| Formula | Symmetry | Case | Method | Remark | Result |
|---|---|---|---|---|---|
| SrCaFe2Sb2O10 | P-1, #2 | - | ML-PBEsol+U | - | electronic permittivity 4.58 |
| CaB4O6F2(011) slab | P-1, #2 | - | ML-r2SCAN+U+rVV10 | - | ionization energy 7.86 eV |
| Au(111) on top of ScPO4(100) (zircon structure) | - | - | ML-r2SCAN+rVV10 with HSE06 band edges | - | electron barrier 2.59 eV |
| Mo | I-43m | dilute Ir solute | ML-DFT-r2SCAN | - | heat of solution from its element -0.05 eV |
| amorphous niobium-silicon-phosphorus (8 at.% Nb, 83 at.% Si and 9 at.% P) | - | - | ML-DFT-r2SCAN | a learned potential made the glass | formation energy 0.19 eV/atom |
| Fe | Im-3m, #229 | Ga at infinite dilution | ML-DFT-r2SCAN | - | heat of solution from its element -0.40 eV |
| Pt(111) on top of YOF(0001) (rhombohedral oxyfluoride structure) | - | - | ML-r2SCAN+rVV10 with HSE06 band edges | - | electron barrier 4.34 eV |
| a-(Sn0.69Si0.31)O2 | - | - | ML-r2SCAN+rVV10 | a learned potential made the glass | density 5.14 g/cm³ |
| RaPu(PO4)2 | P-1, #2 | vanadium dopant on a Pu site, in the growth that favours it most | ML-r2SCAN with HSE06 band edges | further charges may be stable | formation energy with Fermi level in mid gap 1.28 eV |
| SrAl2Ni2Ir | C2, #5 | - | ML-DFT-r2SCAN | - | bulk modulus 97 GPa |
| Na9HfIn6F27 | Cm, #8 | In interstitial, in the growth that favours it most | ML-r2SCAN with HSE06 band edges | further charges may be stable | formation energy with Fermi level in mid gap 1.39 eV |
| FeLaPd14 | Amm2, #38 | - | ML-DFT-r2SCAN | - | plasma frequency 3.41 eV |
| BaGa2Ti2O8 | C2/c, #15 | Ta dopant on a Ti site, in the growth that favours it most | ML-r2SCAN with HSE06 band edges | further charges may be stable | formation energy with Fermi level in mid gap -0.53 eV |
| AgSrB3S6 | Cc, #9 | - | ML-DFT-r2SCAN | - | electronic permittivity 4.46 |
| a-B-Sn-In-O (cation ratio B:Sn:In = 46:35:19) | - | - | ML-r2SCAN+rVV10 | a learned potential made the glass | density 4.98 g/cm³ |
| Ba2ZrO4 | I4/mmm, #139 | Ni dopant on a Ba site | ML-DD-RSH-CAM | further charges may be stable | transition level above valence band (+1/0) 1.80 eV |
| HgTeS3 | P21 | Hg on S's site | ML-r2SCAN with HSE06 band edges | further charges may be stable | transition level above valence band (0/-1) 1.70 eV |
| La5In4Ga | Cmmm, #65 | neutral La vacancy, La-rich | ML-DFT-r2SCAN | - | formation energy 1.72 eV |
| Al0.125Ga0.875As/Al0.4375Ga0.5625As0.625P0.375 on AlP(001) | - | - | ML-HSE06 + SOC | this method failed a lab check | hole barrier from the first layer into the second 0.43 eV |
| BaCr/a-SiO2 stack | - | - | ML-DFT-r2SCAN | a learned potential made the glass; this method failed a lab check | effective work function 2.86 eV |
| Ia-3 In2O3(110) on P63/mmc WSe2(0001) | - | - | ML-r2SCAN+rVV10 | this method failed a lab check | work of separation 0.51 J/m² |
| Y3Sc9Si2O22 | Ia-3, #206 | - | ML-DFT-HSE06 | - | static dielectric constant 16.4 |
| ReOs2Ir | C2/m, #12 | - | ML-DFT-r2SCAN | - | shear modulus 249 GPa |
| amorphous In63Ag37 oxide | - | - | ML-r2SCAN+rVV10 | a learned potential made the glass | formation energy -1.39 eV/atom |